Neural-network predictions for materials that may not exist (not simulated directly):

ML-r²SCAN run on ScV3C8 [P6/mmm] finished: absorption of a small sphere in water (400 to 700 nm) = 15.6 μm²/μm³
ML-r²SCAN run on CaMgCu4Sn2 [R-3m] finished: absorption of a small sphere in water (400 to 700 nm) = 15.7 μm²/μm³
ML-r²SCAN run on Ba2AuAg [Amm2] finished: absorption of a small sphere in water (400 to 700 nm) = 35.7 μm²/μm³
ML-r²SCAN run on MgIrCu [Imma] finished: absorption of a small sphere in water (400 to 700 nm) = 16.3 μm²/μm³